ML estimates for real and hypothetical materials (not first-principles results):

With ML-r2SCAN, quasi-harmonic to first order, we obtain for Al₅Ni₄Mn₇ (P4̄3m) a mean linear thermal expansion coefficient at room temperature from r2SCAN of 15.3 ×10⁻⁶ K⁻¹.
With ML-DFT (r2SCAN), we obtain for V₅As₃ (P6₃/mcm) a mean linear CTE at room temperature of 11.8 ×10⁻⁶ K⁻¹.